Estimates from a network trained on simulations (not simulated directly):

Calculations on amorphous Si0.7Be0.3O1.7 on Si with ML-r2SCAN with hybrid band edges (remark: a learned potential made the glass; this method failed a lab check) yield a conduction band offset (CBO, barrier for electrons) of 2.96 eV.

Calculations on amorphous Al0.7Zr0.3O1.2N0.3 on GaN with ML-r2SCAN with hybrid band edges (remark: a learned potential made the glass; this method failed a lab check) yield a conduction band offset (CBO, barrier for electrons) of 1.70 eV.

Calculations on the a-Al0.7Sc0.3O1.5/GaN interface with ML-r2SCAN with hybrid band edges (remark: a learned potential made the glass; this method failed a lab check) yield a conduction band offset (CBO, barrier for electrons) of 2.37 eV.

With ML-r2SCAN with hybrid band edges, we obtain for amorphous Lu0.8Si0.2O1.6 on monolayer MoSe2 (remark: a learned potential made the glass; this method failed a lab check) a conduction band offset (CBO, barrier for electrons) of 2.70 eV.

Calculations on the a-Hf0.8Zr0.2O2/GaP interface with ML-r2SCAN with hybrid band edges (remark: a learned potential made the glass; this method failed a lab check) yield a conduction band offset (CBO, barrier for electrons) of 1.39 eV.

With ML-r2SCAN with hybrid band edges, we obtain for the a-PrO1.29N0.14/GaAs interface (remark: a learned potential made the glass; this method failed a lab check; 4f levels left out) a conduction band offset (CBO, barrier for electrons) of 1.44 eV.

With ML-r2SCAN with hybrid band edges, we obtain for the a-Zr0.6Mg0.4O1.6/Ge interface (remark: a learned potential made the glass; this method failed a lab check) a conduction band offset (CBO, barrier for electrons) of 2.53 eV.

Calculations on the a-MgSiO3/AlGaAs2 interface with ML-r2SCAN with hybrid band edges (remark: a learned potential made the glass; this method failed a lab check) yield a conduction band offset (CBO, barrier for electrons) of 1.90 eV.

With ML-r2SCAN with hybrid band edges, we obtain for the a-DyO0.6N0.6/GaAs interface (remark: a learned potential made the glass; this method failed a lab check; 4f levels left out) a conduction band offset (CBO, barrier for electrons) of 0.80 eV.

Calculations on the a-Ta0.9Si0.1O2.45/InAlAs2 interface with ML-r2SCAN with hybrid band edges (remark: a learned potential made the glass; this method failed a lab check) yield a conduction band offset (CBO, barrier for electrons) of 0.94 eV.

Calculations on the a-Al2Mg2O5/single-layer MoTe2 interface with ML-r2SCAN with hybrid band edges (remark: a learned potential made the glass; this method failed a lab check) yield a conduction band offset (CBO, barrier for electrons) of 2.20 eV.

With ML-r2SCAN with hybrid band edges, we obtain for the a-Sc0.9La0.1O1.5/GaN interface (remark: a learned potential made the glass; this method failed a lab check) a conduction band offset (CBO, barrier for electrons) of 1.71 eV.

With ML-r2SCAN with hybrid band edges, we obtain for the a-Hf2Dy2O7/4H-SiC interface (remark: a learned potential made the glass; this method failed a lab check; 4f levels left out) a conduction band offset (CBO, barrier for electrons) of 0.44 eV.

With ML-r2SCAN with hybrid band edges, we obtain for the a-PTaO5/GaN interface (remark: a learned potential made the glass; this method failed a lab check) a conduction band offset (CBO, barrier for electrons) of 2.06 eV.

With ML-r2SCAN with hybrid band edges, we obtain for the a-Ge0.6Al0.4O1.8/Ge interface (remark: a learned potential made the glass; this method failed a lab check) a conduction band offset (CBO, barrier for electrons) of 1.77 eV.

With ML-r2SCAN with hybrid band edges, after melting in r2SCAN, we obtain for the a-HfO2/single-layer WSe2 interface (remark: this method failed a lab check) a conduction band offset (CBO, barrier for electrons) of 1.53 eV.